1. Sr24Sc8Sb21P3 [P3_1, trigonal]: ML-r²SCAN (remark: without LO-TO splitting) top optical phonon 310 cm⁻¹
2. Ba2Sc2O5 [R3m, rhombohedral]: ML-HSE (remark: without LO-TO splitting) top optical phonon 715 cm⁻¹
3. Ir2Zn3Si [Fd-3m, cubic]: ML-r²SCAN (remark: without LO-TO splitting) top optical phonon 393 cm⁻¹
4. Ni2HfO4 [P-4m2]: ML-r2SCAN+U (remark: without LO-TO splitting) top optical phonon 698 cm⁻¹
5. GaCr3VS8 [R3m, rhombohedral]: ML-r2SCAN+rVV10 (remark: without LO-TO splitting) top optical phonon 414 cm⁻¹
6. Dy2HfO5 [Pnma, orthorhombic]: ML-r²SCAN (remark: without LO-TO splitting) top optical phonon 759 cm⁻¹
7. Tm3Mo5C6N2 [P63/mcm]: ML-r²SCAN (remark: without LO-TO splitting) top optical phonon 894 cm⁻¹
8. LaZn3P3 [P6_3/mmc, hexagonal]: ML-HSE (remark: without LO-TO splitting) top optical phonon 358 cm⁻¹
9. B12WMo3Te2O36 [P1, triclinic]: ML-r²SCAN (remark: without LO-TO splitting) top optical phonon 1516 cm⁻¹
10. PtThTe2 [P3m1, trigonal]: ML-r²SCAN (remark: without LO-TO splitting) top optical phonon 165 cm⁻¹
11. MgGaF5 [Imma, orthorhombic]: ML-r²SCAN (remark: without LO-TO splitting) top optical phonon 660 cm⁻¹
12. Zn2TiSnN4 [Pmn21]: ML-r²SCAN (remark: without LO-TO splitting) top optical phonon 755 cm⁻¹
13. SrGa2O4 [Imma]: ML-r²SCAN (remark: without LO-TO splitting) top optical phonon 776 cm⁻¹
14. Ta4Ti4GaS10 [Cmc2_1, orthorhombic]: ML-r²SCAN (remark: without LO-TO splitting) top optical phonon 423 cm⁻¹
15. Cd5H5Se2Br3Cl2O3 [P-1, triclinic]: ML-r²SCAN (remark: without LO-TO splitting) top optical phonon 3609 cm⁻¹
16. BaHf(SbO4)2 [C2/m, monoclinic]: ML-HSE (remark: without LO-TO splitting) top optical phonon 823 cm⁻¹
17. MgMoO4 [C2/m, monoclinic]: ML-HSE (remark: without LO-TO splitting) top optical phonon 1028 cm⁻¹
18. Li3In5Ga2Se3S7 [P-1, triclinic]: ML-r2SCAN+rVV10 (remark: without LO-TO splitting) top optical phonon 398 cm⁻¹
19. CrVSe3 [P2_1/m, monoclinic]: ML-r2SCANh (remark: without LO-TO splitting) top optical phonon 308 cm⁻¹
20. Y3Al3Cr2O12 [Ia-3d]: ML-r²SCAN (remark: without LO-TO splitting) top optical phonon 836 cm⁻¹
21. HfZrCO6 [Pmc2_1, orthorhombic]: ML-r²SCAN (remark: without LO-TO splitting) top optical phonon 1457 cm⁻¹
22. CaMg2Zr2TiO9 [Ama2, orthorhombic]: ML-r²SCAN (remark: without LO-TO splitting) top optical phonon 785 cm⁻¹
23. SrAu2GeSe2S2 [C2, monoclinic]: ML-r2SCAN+rVV10 (remark: without LO-TO splitting) top optical phonon 358 cm⁻¹
24. Y2Si [I4/mcm, tetragonal]: ML-r²SCAN (remark: without LO-TO splitting) top optical phonon 260 cm⁻¹
25. LaZn2InGaBiO8 [P1, triclinic]: ML-r²SCAN (remark: without LO-TO splitting) top optical phonon 643 cm⁻¹
26. Ra2AlVZn2F12 [P312, trigonal]: ML-r2SCAN+U (remark: without LO-TO splitting) top optical phonon 597 cm⁻¹
27. InTaO4 [P2/c, monoclinic]: ML-r2SCANh (remark: without LO-TO splitting) top optical phonon 836 cm⁻¹
28. SrTeO4 [Pbcn, orthorhombic]: ML-r²SCAN (remark: without LO-TO splitting) top optical phonon 787 cm⁻¹
29. BaCaHf2As4O16 [I4_1/a, tetragonal]: ML-r²SCAN (remark: without LO-TO splitting) top optical phonon 904 cm⁻¹
30. Mn2Te [P4/nmm, tetragonal]: ML-r2SCAN+rVV10 (remark: without LO-TO splitting) top optical phonon 219 cm⁻¹
31. Li2Al3Pd2AuSn3 [P3m1, trigonal]: ML-HSEsol (remark: without LO-TO splitting) top optical phonon 371 cm⁻¹
32. BaAu2PtSe4 [I222, orthorhombic]: ML-r2SCAN+rVV10 (remark: without LO-TO splitting) top optical phonon 253 cm⁻¹